Estimated by a model fitted to DFT

1. InGaZnO4 [P2/m], P_O-Zr_Ga complex, an ordered alloy: ML-predicted HSE06 binding energy (positive if they attract) (P_O(+3) + Zr_Ga(+1) → P_O–Zr_Ga(+4)) -1.07 eV
2. bulk hexagonal BN, carbon atom occupying a boron site paired with rhenium substituting for boron: ML-HSE06 binding energy (Fermi level at the conduction band's bottom) 1.13 eV
3. quartz-type GeO2, nearest-neighbour pair of the Sc-on-Ge substitution and interstitial Cr: ML-estimated HSE06 (remark: shallow levels aren't counted) transition level above valence band (+1/0) 3.98 eV
4. tetragonal SrTiO3, Hf_Sr-V_Sr complex: ML-HSE06 association energy for Hf_Sr(+2) + v_Sr(0) → Hf_Sr–v_Sr(+2) 0.22 eV
5. α-Al2O3, Ni interstitial as a nearest neighbour of one Zr atom in place of a host Al atom: surrogate HSE06 (remark: shallow levels aren't counted) ε(+2/+1) referenced to the valence band edge 3.53 eV
6. hexagonal La2O3, Ga_O-W_La complex: ML-estimated HSE06 (remark: shallow levels aren't counted) -1/-2 level below the conduction band minimum 1.06 eV
7. cubic BAs, complex of Ga occupying one B site and one N atom in an interstitial position at nearest-neighbour separation: surrogate HSE06 reaction energy gain for Ga_B(0) + N_i(0) → Ga_B–N_i(0) 0.09 eV
8. wurtzite AlN, substitutional Se on the N site next to S on the N sublattice: ML-predicted HSE06 binding energy (positive if they attract) (Fermi level at the valence band's top) -0.56 eV